Estimated by a model fitted to DFT

Calculations on Li2O (111) covered by NaCl (100) with ML-estimated r²SCAN+rVV10 yield an interface separation energy of 0.26 J m-2.